Approximate values from a learned model for known or invented materials

Bi2O7Zr2 (space group C2/m), vanadium-on-bismuth substitution | ML-r2SCAN with HSE06 band edges (remark: further charges may be stable) | transition level above valence band (+1/0) 2.3 eV
MgS (space group R3m), sulfur interstitial | ML-r2SCAN with HSE06 band edges (remark: further charges may be stable) | transition level above valence band (+1/0) 0.8 eV
ordered Ti0.25Zr0.75O2 (space group Immm), chlorine-on-oxygen substitution | ML-r2SCAN with HSE06 band edges (remark: further charges may be stable) | transition level above valence band (+1/0) 3.6 eV
AlGeS4Tl (space group R32), germanium-on-aluminum antisite defect | ML-r2SCAN with HSE06 band edges (remark: further charges may be stable) | transition level above valence band (+1/0) 2.1 eV
GaTe (space group P63/mmc), F on Te's site | ML-DD-RSH-CAM (remark: further charges may be stable) | transition level above valence band (+1/0) 0.3 eV
Bi6O18TeTi3 (space group P1), carbon-on-oxygen substitution | ML-HSE06 (remark: further charges may be stable) | transition level above valence band (+1/0) 2.7 eV
Al5As4P (space group I-4m2), P vacancy | ML-HSE06 (remark: further charges may be stable) | transition level above valence band (+1/0) 1.4 eV
B11Ge5 (space group Pc), nitrogen-on-germanium substitution | ML-HSE06 (remark: further charges may be stable) | transition level above valence band (+1/0) 0.4 eV